Formula	Theory	Remark	Interface separation energy [J m-2]
tetragonal SrO2(001) covered by cubic Mg2Ge(111)	ML-r2SCAN+rVV10	this method failed a lab check	1.85
orthorhombic YGe(001) covered by hexagonal Sr(0001), fit 3	ML-r2SCAN+rVV10	this method failed a lab check	1.25
Pnnm NiSb2(110) on Fm-3m CaS(100)	ML-r2SCAN+rVV10	this method failed a lab check	0.44
tetragonal CuGaSe2(110) covered by tetragonal BiOF(001)	ML-r2SCAN+rVV10	this method failed a lab check	0.45
trigonal Sb2Te(0001) covered by rhombohedral Ti8C5(0001)	ML-r2SCAN+rVV10	this method failed a lab check	2.50
C2/m In2Ge2O7(110) on Pnma SnSe(100)	ML-r2SCAN+rVV10	this method failed a lab check	0.54
hexagonal Sm(0001) covered by Pu2C3-type Y2C3(100)	ML-r2SCAN+rVV10	this method failed a lab check	2.11
SiO2(100) [P41212] covered by tetragonal Pb2ZrTiO6(100) [perovskite (110)]	ML-r2SCAN+rVV10	this method failed a lab check	3.10
orthorhombic Ca3SiO(100) covered by orthorhombic perovskite KNbO3(010)	ML-r2SCAN+rVV10	this method failed a lab check	1.20
PbFCl-type LaSF(001) covered by rhombohedral AgScO2(01-12)	ML-r2SCAN+rVV10	this method failed a lab check	0.86
α-SeO2(100) covered by tetragonal Nb3B2(100)	ML-r2SCAN+rVV10	this method failed a lab check	4.60
trigonal CuScS2(11-20) covered by polar orthorhombic ZrO2(210)	ML-r2SCAN+rVV10	this method failed a lab check	1.39
P21/m TiS3(001) on F-43m InP(110)	ML-r2SCAN+rVV10	this method failed a lab check	0.27
cubic Xe(110) covered by orthorhombic HfSi2(001)	ML-r2SCAN+rVV10	this method failed a lab check	0.19
cubic Y2Ti2O7(110) covered by trigonal MgO2H2(0001)	ML-r2SCAN+rVV10	this method failed a lab check	0.75
defect chalcopyrite ZnIn2Se4(100) covered by layered hexagonal MgMoN2(10-12)	ML-r2SCAN+rVV10	this method failed a lab check	1.11
tetragonal BaTiO3(110) covered by monoclinic Cu6Sn5(100)	ML-r2SCAN+rVV10	this method failed a lab check	0.91
Pmc21 ScAlN2(110) [wurtzite (10-10)] on F-43m ZnS(110)	ML-r2SCAN+rVV10	this method failed a lab check	1.16
hexagonal WC(11-20) covered by orthorhombic P(010)	ML-r2SCAN+rVV10	this method failed a lab check	2.12
Cmcm NiB(010) on P-4m2 InGaAs2(100) [zincblende (110)]	ML-r2SCAN+rVV10	this method failed a lab check	1.25
rhombohedral TlBiTe2(0001) covered by tetragonal AgInSe2(103)	ML-r2SCAN+rVV10	this method failed a lab check	0.42
P-6m2 WN(10-10) on P63/mmc WS2(0001)	ML-r2SCAN+rVV10	this method failed a lab check	0.41
spinel ZnRh2O4(110) covered by orthorhombic SrH2(100), fit 2	ML-r2SCAN+rVV10	this method failed a lab check	2.58
anti-K2NiF4-type Ca4P2O(101) covered by cubic RuAl(100)	ML-r2SCAN+rVV10	this method failed a lab check	2.64
monoclinic Ga2Se3(010) covered by corundum-type Mg4Nb2O9(0001)	ML-r2SCAN+rVV10	this method failed a lab check	0.83
monoclinic Ir4Si5(100) covered by orthorhombic SrZrO3(001)	ML-r2SCAN+rVV10	this method failed a lab check	2.07
trigonal Pr2O2Se(0001) covered by orthorhombic Ni2Si(101)	ML-r2SCAN+rVV10	this method failed a lab check	1.52
Pm-3m SrTiO3(110) on Ia-3 Dy2O3(110)	ML-r2SCAN+rVV10	this method failed a lab check	1.44
cubic Si(100) covered by trigonal MgBr2(0001), fit 4	ML-r2SCAN+rVV10	this method failed a lab check	0.21
tetragonal AlInP2(001) [zincblende (100)] covered by spinel ZnCr2O4(111)	ML-r2SCAN+rVV10	this method failed a lab check	1.41
cubic BAs(110) covered by tetragonal Sr2TiO4(001)	ML-r2SCAN+rVV10	this method failed a lab check	0.36
orthorhombic perovskite BaTiO3(010) covered by rutile-type IrO2(100), fit 3	ML-r2SCAN+rVV10	this method failed a lab check	2.01